Surrogate-model predictions

[surrogate r2SCAN+rVV10] cubic SrMg (100)/orthorhombic FeAl3Si2 (001) interface: work of separation = 2.56 J/m²
[surrogate r2SCAN+rVV10] monoclinic MoO2 (010)/hexagonal Ti2InN (0001) interface: work of separation = 4.14 J/m²
[surrogate r2SCAN+rVV10] orthorhombic Ni3B (010)/hexagonal Ti (10-11) interface: work of separation = 5.6 J/m²
[surrogate r2SCAN+rVV10] orthorhombic CuSe2 (010)/tetragonal V3B2 (110) interface: work of separation = 4.19 J/m²
[surrogate r2SCAN+rVV10] rhombohedral NiS (11-20)/face-centered cubic Pd (100) interface: work of separation = 2.42 J/m²
[surrogate r2SCAN+rVV10] orthorhombic Ca2SnO4 (010)/tetragonal Dy2O2Te (101) interface: work of separation = 1.43 J/m²
[surrogate r2SCAN+rVV10] cubic CoGa (110)/monoclinic Ba3As14 (010) interface (remark: this method failed a lab check: work of separation): work of separation = 1.34 J/m²
[surrogate r2SCAN+rVV10] C11b TaNi2 (001)/tetragonal Ba3SiO5 (001) interface (remark: this method failed a lab check: work of separation): work of separation = 1.23 J/m²
[surrogate r2SCAN+rVV10] P4/mmm CoPt(001) on Pna21 MgSiN2(100) (remark: this method failed a lab check: work of separation): work of separation = 2.65 J/m²
[surrogate r2SCAN+rVV10] pyrite-type PdAs2 (100)/orthorhombic Rh2S3 (100) interface (remark: this method failed a lab check: work of separation): work of separation = 1.64 J/m²
[surrogate r2SCAN+rVV10] Pm-3n Nb3Au(100) on Pnma Sr3SiO(010) (remark: this method failed a lab check: work of separation): work of separation = 2.03 J/m²
[surrogate r2SCAN+rVV10] film of Mo (110) on C54-structured TiSi2 (010) (remark: this method has passed no lab check, and failed one on pairs that react): work of separation = 4.23 J/m²
[surrogate r2SCAN+rVV10] P42/mnm RuO2(100) on Pnma Rb2ZnCl4(010) (remark: this method failed a lab check: work of separation): work of separation = 0.57 J/m²
[surrogate r2SCAN+rVV10] cubic Ba3SnO (111)/cubic SrTl (100) interface: work of separation = 1.36 J/m²
[surrogate r2SCAN+rVV10] tetragonal MoSi2 (001)/orthorhombic LaRh (010) interface: work of separation = 2.59 J/m²
[surrogate r2SCAN+rVV10] Pm-3m TiIr3(110) on Pnma La2TiO5(001) (remark: this method failed a lab check: work of separation): work of separation = 2.3 J/m²